Surrogate-model predictions

crystal	functional	remark	work of separation [J/m²]
Ce(001) coating on Ti-terminated Ti₃AlC₂(0001) (312 MAX structure)	surrogate r2SCAN+rVV10	this method has passed no lab check, and failed one on pairs that react	2.8